Compound & Functional & Remark & Result \\
\hline
NbLu gate electrode on a-Al₂O₃ & ML-r²SCAN & a learned potential made the glass & ideal work of separation with unrelaxed surfaces 3.61 J/m² \\
amorphous La39Te61 & ML-r²SCAN with HSE06's shift & a learned potential made the glass; this method failed a lab check & estimated optical band gap Eg from the Tauc plot 1.87 eV \\